{"formula": "Zr", "sg": "#225", "case": "Fe at infinite dilution", "xc": "ML-r²SCAN", "enthalpy of solution from the pure element [eV]": 0.91}
{"formula": "Cu electrode on amorphous SiO2", "xc": "ML-r²SCAN", "remark": "a learned potential made the glass; this method failed a lab check", "effective work function [eV]": 4.12}
{"formula": "Pd3B/InGaAs2(110) metal-semiconductor junction", "xc": "ML-r²SCAN with HSE06 band edges", "remark": "this method failed a lab check", "Schottky barrier to the conduction band [eV]": 0.01}
{"formula": "Y9InSi3S21", "sg": "#146", "case": "point defect V_S^{×}, S-rich limit", "xc": "ML-r²SCANh", "defect formation energy [eV]": 2.66}